Approximate values: calculated results with some random noise added.

The value we adopt for the approximate HSE06 E_bind (positive means attraction) for neutral defects of the H_i-Sn_In complex in zinc blende InP is 0.8 eV.
The value we adopt for the approximate r²SCAN ΔE_seg (Si0.25Ge0.75 bulk → interface) of Li_i at the Ge/Si0.25Ge0.75(001) heterointerface (0.79×10¹⁴ per cm²) (remark: the alloy is an ordered stand-in) is 0.0 eV.
For a system consisting of an interfacial Ga_Ge or Ga_Si defect in the Si0.5Ge0.5/Si(110) heterostructure (1.19×10¹⁴ per cm²) (remark: the alloy is an ordered stand-in), the approximate r²SCAN ΔE_seg (Si0.5Ge0.5 bulk → interface) is about 0.05 eV.
For HfPd3 on GaN(000-1) (remark: this method failed its lab check), the Schottky barrier to the valence band expected from approximate r2SCAN with HSE06 band edges is about 1.90 eV.
For the interfacial work of separation for Bi(0001) on BaO-ended BaSnO3(001) (cubic perovskite structure) (remark: this method failed a lab check: a work of adhesion's change between two substrates), the approximate r2SCAN+rVV10 value is 0.68 J m⁻².
With the approximate HSE06 functional, the metastable (0/+1) level's depth below the conduction band minimum for a V_P center in cubic InP (F-43m) works out to 0.1 eV.
Within the approximate r²SCAN approximation, the E_a for diffusion for the Mg–vacancy pair moving on the Ti sublattice in hcp Ti takes the value 2.59 eV.
Density functional theory with approximate r2SCAN (VASP, on a learned potential's structure, mesh ang: 40) puts the grain boundary segregation energy per defect for a Σ11(113) GB in copper with a monovacancy at the compressed site in a 2-fold simulation cell at about -0.03 eV.
Approximate r²SCAN puts the lowest calculated energy vs. the NN pair (charge 0, separation 4.5 Å) for As on N's site next to As on N's site in wurtzite GaN (P63mc) at about -0.13 eV.
The approximate HSE06 number for the (−1/0) level's depth below the conduction band minimum of the V_O-N_O complex in cubic Cu2O (Pn-3m) is about 1.73 eV.
The approximate HSE06 prediction for the segregation energy from bulk Si of the Ge/Si(001) heterostructure with an interfacial Ge or Si atom replaced by Sn (1.69×10¹⁴ per cm²) is -0.07 eV.
When the In0.25Al0.0625Ga0.6875As0.5P0.5–AlAsP (P fraction 0.0625) heterointerface on GaAs(001) is treated with approximate HSE06+SOC, the ΔE_v (first layer relative to the second layer) is 0.4 eV.
For the E_bind (positive means attraction) for neutral defects of interstitial H next to interstitial H in cubic Y2O3 (Ia-3), approximate HSE06 yields about 3.7 eV.
When Sc on Al's site next to Y on Al's site in wurtzite AlN (P63mc) is treated with approximate HSE06, the E_bind (positive means attraction) for neutral defects is -0.47 eV.
We consider the Hf_La-Ge_La complex in A-type La2O3 (remark: the host may rearrange around Ge_La–Hf_La(0); a level of Hf_La(0) may be missing), for which the approximate HSE06 E_bind (positive means attraction) for neutral defects is 2.56 eV.
What does approximate r2SCAN (VASP, unrelaxed) give for the Φ_Bn shift of the As-doped a-Ti0.50(Si,Ge)0.50/Si0.5Ge0.5 contact (sample 22, dopant on Ge site 3 in plane 5, with 2 Ge and 2 Si neighbors)? -0.97 eV.
System: the AlGaSb (Al fraction 0.1875)–InGaSb (In fraction 0.0625) heterointerface on InAs(001); functional: approximate HSE06+SOC; ΔE_c (second layer relative to the first layer): about 0.0 eV.
The short answer is that the approximate HSE06 segregation energy from bulk Ge for the Ge/Si(001) heterostructure with an interfacial Ge or Si atom replaced by Zn (1.69×10¹⁴ per cm²) is 0.09 eV.
